Rough figures, taken from calculations and perturbed at random

- HfO2 (P21/c), interstitial In diffusion, monoclinic, charge +3: approximate r2SCAN migration barrier (within the (-1 0 2) plane) 2.53 eV
- 4H-SiC, complex of chlorine at a carbon site and titanium at a silicon site: approximate HSE06 fixed-charge binding energy (q = +1) 1.87 eV